Surrogate-model predictions

According to estimated r²SCAN+rVV10, R-3m KPrS2(0001) on P63/mmc WSe2(0001) has a separation work of 0.25 J m⁻².
According to estimated r²SCAN+rVV10, Cu3Au-type PaIr<sub>3</sub>(110)/orthorhombic Sr<sub>3</sub>GeO(100) (remark: this method failed a lab check: work of separation) has a separation work of 2.42 J m⁻².
According to estimated r²SCAN+rVV10, Pt(111) on Sr<sub>2</sub>TiO<sub>4</sub>(001) (remark: this method failed a lab check: a work of adhesion's change between two substrates) has an ideal work of separation (W<sub>sep</sub>) of 1.18 J m⁻².
At the estimated r²SCAN+rVV10 level, β-Ta<sub>2</sub>N(0001)/paraelectric BaAl<sub>2</sub>O<sub>4</sub>(0001) (remark: this method failed a lab check: work of separation) shows a separation work of 2.73 J m⁻².
At the estimated r²SCAN+rVV10 level, Fm-3m Na2S(110) on R-3m NaTmS2(10-14) shows a separation work of 0.59 J m⁻².
According to estimated r²SCAN+rVV10, I4/mmm NbGa3(001) on I4/mcm W2B(101) has a separation work of 4.05 J m⁻².
According to estimated r²SCAN+rVV10, P6422 TaSi2(10-10) on Fm-3m PtIn2(111) has a separation work of 2.07 J m⁻².
At the estimated r²SCAN+rVV10 level, hexagonal MoC(10-11)/tetragonal Hf<sub>3</sub>Te<sub>2</sub>(001) shows a separation work of 1.21 J m⁻².
At the estimated r²SCAN+rVV10 level, α-V<sub>2</sub>C(010)/hexagonal BaAg<sub>5</sub>(0001) shows a separation work of 2.25 J m⁻².
At the estimated r²SCAN+rVV10 level, monoclinic Al<sub>2</sub>O<sub>3</sub>(100)/cubic CeO<sub>2</sub>(110) shows a separation work of 1.14 J m⁻².
At the estimated r²SCAN+rVV10 level, trigonal Te(10-10)/orthorhombic Ag<sub>2</sub>SiO<sub>3</sub>(011) shows a separation work of 0.93 J m⁻².
At the estimated r²SCAN+rVV10 level, tetragonal Bi<sub>2</sub>O<sub>2</sub>Te(103)/β-Mg<sub>2</sub>V<sub>2</sub>O<sub>7</sub>(001) shows a separation work of 0.71 J m⁻².